Estimates for ideal, clean interfaces

crystal; method; work per unit area to separate the interface into two free surfaces [J m-2]
SrNb4O6(001)/TiO(201); ML-estimated r2SCAN+rVV10; 1.9